The following values are all machine-learning estimates of the named functional's results, rather than calculations or measurements. Some random noise has been added.

Property: total cluster binding energy; system: a dopant-vacancy complex of composition BN3V in silicon (remark: all defects neutral); ML-HSE06 value: about 8.22 eV.
Based on ML-HSE06, the binding energy for C at a site normally held by Be with a single Br atom replacing O as its nearest neighbour in BeO (remark: all defects neutral) is estimated at -0.64 eV.
The ML-r2SCAN value of the segregation energy (best interface site versus semiconductor bulk, negative values favour pile-up) for Cl at an interstitial site located at the Si(001)/ScPd3 (relaxed from COD 1523568) boundary (remark: an idealized interface) is about -3.08 eV.
The ML-HSE06 functional places the binding energy (neutral pair relative to its separate neutral parts, positive if bound) for the 1NN complex of Au on the Ge sublattice with B at a site normally held by Si in SiGe (F-43m) at 0.3 eV.
According to ML-r2SCAN, the interface segregation energy (referenced to the dopant inside the semiconductor, negative if the best interface site attracts it) for one Nb atom in an interstitial position at the interface of Nb3Ge on Ge(110) (remark: an idealized interface) equals about -3.5 eV.
The ML-HSE06 pair binding energy for the nearest-neighbour configuration of a single Mo atom replacing Y and Si occupying one Y site in Y2O3 (Ia-3) (remark: all defects neutral) is -0.7 eV.
System: As occupying one Si site next to Zr at an interstitial site in SiGe, ordered as zinc blende (the real alloy is random); functional: ML-HSE06; binding energy (cost of moving the two defects far apart, all species neutral): about 0.3 eV.
The ML-r2SCAN functional places the segregation energy per dopant atom for an interface between amorphous Hf0.9Si0.1O1.45N0.36 and SiGe(001) containing a substitutional Sn atom (remark: an idealized interface; a learned potential made the glass) at about -0.2 eV.
Here the neutral-pair binding energy (positive when the pair is more stable than its separate neutral parts) for F substituting for Ge in the first coordination shell of the Sc_Si substitutional defect in SiGe is given by ML-HSE06 as about 3.4 eV.
